Surrogate-model predictions

Crystal	Space group	Case	Method	Result
diamond	-	nearest-neighbor pair of a Sb_C substitution and B substituting for C	surrogate HSE06	binding energy for all-neutral constituents 6.23 eV
beta-SiC	-	1NN complex of the O_C substitutional defect with Au at a site normally held by Si	ML-HSE06	binding energy of the neutral pair 5.11 eV
HfZrO4	Pc	Y at a Hf site beside substitutional Fe on the Hf sublattice, an ordered alloy	ML-predicted HSE06	E_B (neutral) 0.51 eV
cubic GaSb	-	first-neighbour pair formed by F substituting for Sb and a single F atom replacing Sb	ML-HSE06	binding energy associated with F_Sb(0) + F_Sb(0) → F_Sb–F_Sb(0) 1.16 eV
cubic yttrium oxide	-	copper interstitial paired with the vanadium interstitial	surrogate DFT-HSE06	binding energy (positive if they attract) (Cu_i(+1) + vanadium_i(+1) → Cu_i–vanadium_i(+2)) 0.13 eV
ferroelectric orthorhombic HfO2	-	substitutional C on the O site in the first coordination shell of a single Na interstitial	estimated HSE06	neutral-state association energy 3.14 eV
zinc-blende GaAs	-	N on As's site next to P on Ga's site	surrogate HSE06	binding energy of the +2 complex -0.3 eV
β-Si3N4	-	Sb-on-Si substitution paired with the P_Si substitutional defect at nearest-neighbour distance	surrogate HSE06	neutral binding energy 2.98 eV
alpha-quartz SiO2	P3221	B_Si-P_O complex	surrogate HSE06	E_B (neutral) 3.76 eV
bixbyite In2O3	-	one N atom in an interstitial position paired with one Be atom in place of a host In atom at nearest-neighbour distance	estimated HSE06	complex binding energy for total charge +2 2.28 eV
hafnon (HfSiO4)	-	Be on the Hf site next to a Be atom occupying a Hf site	estimated HSE06	binding energy for Be_Hf(-1) + Be_Hf(-1) → Be_Hf–Be_Hf(-2) 1.24 eV
α-Al2O3	-	complex of Fe occupying one Al site and Si substituting for O at nearest-neighbour separation	ML-HSE06	equilibrium binding energy at the valence band's top -0.85 eV
rutile SnO2	-	complex of Ca on the Sn sublattice and Ga on the Sn sublattice at nearest-neighbour separation	ML-predicted HSE06	binding energy of the 0 complex 1.13 eV
wurtzite AlN	P63mc	Fe_Al substitutional defect adjacent to the Fe-on-Al substitution	ML-predicted HSE06	binding energy, neutral complex from neutral partners 0.2 eV
zinc-blende SiGe	F-43m	first-neighbour pair formed by interstitial Co and Ba substituting for Ge, an ordered alloy	surrogate HSE06	E_B (neutral) 1.21 eV
Si2N2O	Cmc21	I_N substitution next to O replacing a N atom	ML-estimated HSE06	energy gain upon I_N(0) + O_N(+1) → I_N–O_N(+1) 0.81 eV
monoclinic ZrO2	P21/c	Cl_O substitution next to lutetium replacing a zirconium atom	ML-predicted HSE06	pair binding energy at total charge +4 0.79 eV
zinc-blende GaP	-	nearest-neighbour configuration of an extra O atom between lattice sites and Cd on the Ga sublattice	ML-HSE06	energy lowering upon pairing, Cd_Ga(-1) + O_i(0) → Cd_Ga–O_i(-1) -0.04 eV
beta-Ga2O3	C2/m	As_O-O_i complex	ML-predicted HSE06	association energy for As_O(+4) + O_i(+1) → As_O–O_i(+5) 2.11 eV
zinc-blende CdTe	-	one Si atom in place of a host Te atom with Ag occupying one Cd site as its nearest neighbour	surrogate HSE06	binding energy with pair and constituents neutral 0.37 eV
c-elemental silicon	-	defect pair of a substitutional Pt atom and the vanadium interstitial	ML-predicted hybrid DFT (HSE06)	complex binding energy (positive if bound) for Pt_Si^0 + vanadium_i^+2 ⇌ (Pt_Si-vanadium_i)^+2 0.85 eV
InGaZnO4	P2/m	complex of substitutional Li on the Zn sublattice and Mg replacing an In atom, an ordered alloy	ML-estimated HSE06	binding energy (positive if they attract) (Li_Zn(0) + Mg_In(0) → Li_Zn–Mg_In(0)) 0.25 eV
diamond-cubic Ge	Fd-3m	vanadium (V, which isn't a vacancy) on Ge's site next to a vacancy of Ge	ML-hybrid DFT (HSE06)	Eb for vanadium_{Ge} (q = -1) + V_{Ge} (q = -1) ⇌ (vanadium_{Ge}-V_{Ge}) (q = -2) (positive means attraction) 1.54 eV
tetragonal SrTiO3	-	nearest-neighbour configuration of Ga at a site normally held by Sr and one Zn atom in place of a host Ti atom	ML-predicted HSE06	binding energy (positive if they attract) (between neutral defects) 2.63 eV